Estimates from a network trained on simulations for known or invented materials

Compound	Symmetry	System	Method	Remark	Result
Heusler ScPt₂In(111)	-	-	ML-DFT (r2SCAN)	-	surface energy σ 1.36 J m-2
a-Al₀.₇Nb₀.₃O₁.₈/InP interface	-	-	ML-r2SCAN with hybrid band edges	a learned potential made the glass; this method failed a lab check	CBO (Al₀.₇Nb₀.₃O₁.₈ relative to InP) 2.07 eV
KNiO₂	I4̄2d, tetragonal	-	ML-r2SCAN+U	-	estimated E_g 1.61 eV
crystalline Ta₃HfN₄/a-Al₂O₃	-	-	ML-DFT (r2SCAN)	a learned potential made the glass; this method failed a lab check	gate electrode EWF 4.72 eV
Fe2CrSbO6	R3	-	ML-r2SCAN+U	-	estimated E_g 1.58 eV
C₄H₁₄I₂N₂NiO₆	P2₁/c, monoclinic	-	ML-r2SCAN+U+rVV10	-	hole eff. mass 5.2 m_0
P-3m1 SiTe2(01-11) on P42/n Ag4SiO4(110)	-	-	ML-r2SCAN+rVV10 with HSE06 band edges	this method failed a lab check	n-type Schottky barrier 1.01 eV
amorphous Si₀.₈₁Al₀.₁₉O₀.₇₂₆N₀.₇₈₆	-	-	ML-r2SCAN+rVV10	a learned potential made the glass	ΔE_f -1.93 eV per atom
MnCr₁₆Ge₃Br	P3m1, trigonal	-	ML-DFT (PBEsol)	-	estimated E_g 0.00 eV
Ag2GeO3	Pnma	(010) surface	ML-DFT (r2SCAN)	-	valence band maximum below the vacuum level 5.87 eV
Sr₃Ti₅Ru₂C₅	P1, triclinic	-	ML-DFT (r2SCAN)	-	mean linear CTE at 300 K 7.1 10⁻⁶/K
VSb₂ in contact with AlGaSb₂(110)	-	-	ML-r2SCAN with HSE06 band edges	this method failed a lab check	n-type Schottky barrier 0.53 eV
amorphous 45.9Al₂O₃-36.1MgO-18Na₂O (mol%)	-	-	ML-DFT (r2SCAN)	a learned potential made the glass	zero-frequency dielectric constant 8.0
CsLuO2	R-3m	-	ML-DFT (r2SCAN)	-	shear modulus μ 51 GPa
TaN(100) (Fm3̄m)/MoSe₂(0001) (P6₃/mmc) interface	-	-	ML-r2SCAN+rVV10	this method failed a lab check	work of separation per unit area 0.91 J m-2
V	P6₃/mmc, hexagonal	dilute-limit P incorporation	ML-DFT (r2SCAN)	-	ΔH_sol (elemental solute reference) -1.97 eV